Output of a DFT surrogate for known or invented materials

ML-DFT (r2SCAN) run on yttrium iron oxide Y4Fe2O [No. 11] finished: 44 component of the elastic stiffness tensor in Voigt notation = 34.1 GPa
ML-DFT (r2SCAN) run on BiBV2O8 [No. 164] finished: 44 component of the elastic stiffness tensor in Voigt notation = 30.3 GPa
ML-DFT (r2SCAN) run on O2Zn3Al6 [No. 189] finished: 44 component of the elastic stiffness tensor in Voigt notation = 31.7 GPa
ML-DFT (r2SCAN) run on LaHf6PtGe5 [Amm2] finished: 44 component of the elastic stiffness tensor in Voigt notation = 65.3 GPa
ML-DFT (r2SCAN) run on Sr2ZnO6Se [No. 29] finished: 44 component of the elastic stiffness tensor in Voigt notation = 25.2 GPa
ML-DFT (r2SCAN) run on scandium cobalt germanide Sc2CoGe2 [No. 12] finished: 44 component of the elastic stiffness tensor in Voigt notation = 72.1 GPa
ML-DFT (r2SCAN) run on IH2 [No. 139] finished: 44 component of the elastic stiffness tensor in Voigt notation = 4.4 GPa
ML-DFT (r2SCAN) run on CaZrPd4Ga2 intermetallic [No. 123] finished: 44 component of the elastic stiffness tensor in Voigt notation = 33.5 GPa
ML-DFT (r2SCAN) run on La3CuZn2 intermetallic [No. 123] finished: 44 component of the elastic stiffness tensor in Voigt notation = 26.3 GPa
ML-DFT (r2SCAN) run on SrAcSc4Sn6 intermetallic [No. 123] finished: 44 component of the elastic stiffness tensor in Voigt notation = 32.3 GPa
ML-DFT (r2SCAN) run on magnesium rhodium silicide Mg2RhSi3 [No. 166] finished: 44 component of the elastic stiffness tensor in Voigt notation = 50.9 GPa
ML-DFT (r2SCAN) run on Pb3Y3La2SeO [No. 157] finished: 44 component of the elastic stiffness tensor in Voigt notation = 39.9 GPa